Output of a DFT surrogate for possibly hypothetical materials.

ML-hybrid DFT (HSE06) run on Zn₂GeTe₂SeO₁₂ (P1̄) finished: Δn = 0.179
ML-DFT (r2SCAN) run on In₃Si₄Ag₃Ge₂O₁₈ (I4̄m2) finished: Δn = 0.017
ML-r2SCAN and r2SCAN+rVV10 run on C₇H₃Br₂N (C2/m) finished: Δn = 0.393
ML-DFT (r2SCAN) run on Gd3InO6 (Cmc21) finished: Δn = 0.065